# Neural-network predictions for known or invented materials

Calculations on a film of Co₂FeAl(100) on LaPt₂(111), fit 2 with ML-r²SCAN+rVV10 yield a Φ(film) − Φ(substrate) of 0.49 eV. Calculations on a film of PtCoO₂(011̄2) on HgAg₂(011) (Imma) with ML-r²SCAN+rVV10 yield a Φ(film) − Φ(substrate) of 0.90 eV. Calculations on a film of FePd(100) on CoSi₂(111), fit 2 with ML-r²SCAN+rVV10 yield a Φ(film) − Φ(substrate) of -0.98 eV. Calculations on Fm-3m TiC(100) on Fm-3m PaN(100) with ML-r²SCAN+rVV10 yield a Φ(film) − Φ(substrate) of 1.94 eV. With ML-r²SCAN+rVV10, we obtain for Pm-3m ScPt(110) on P63/mmc Mg(10-10), fit 3 a Φ(film) − Φ(substrate) of 0.06 eV. With ML-r²SCAN+rVV10, we obtain for a film of AuSn(101̄1) on WN(101̄0), fit 2 a Φ(film) − Φ(substrate) of -0.60 eV. Calculations on P6422 TaSi2(0001) on Fm-3m ThP(100) with ML-r²SCAN+rVV10 yield a Φ(film) − Φ(substrate) of 1.46 eV. With ML-r²SCAN+rVV10, we obtain for a film of ScAl₃(100) on Pd₄S(001) a Φ(film) − Φ(substrate) of -0.50 eV.